Estimated by a model fitted to DFT

4H-SiC, S-on-Si substitution next to a vanadium-on-Si substitution by ML-estimated HSE06 hybrid DFT (remark: shallow levels aren't counted) → ε(0/1+) − Ev 2.21 eV
monoclinic HfO2, Be_Hf-N_i pair by ML-HSE06 (remark: shallow levels aren't counted) → transition level above valence band (+1/0) 2 eV
α-quartz SiO2 (P3221), Ag on Si's site next to Br on O's site by ML-HSE06 (remark: shallow levels aren't counted) → energy of the 0/-1 transition above the valence band top 2.92 eV
HfZrO4 (Pc), W in place of one Hf atom beside Ti at a Hf site, an ordered alloy by ML-estimated HSE06 (remark: shallow levels aren't counted) → transition level above valence band (+1/0) 3.48 eV
alpha-GaN, Ge_Ga substitution paired with an extra, interstitial Be atom by ML-estimated HSE06 (remark: shallow levels aren't counted) → +3/+1 thermodynamic level (from VBM) 2.68 eV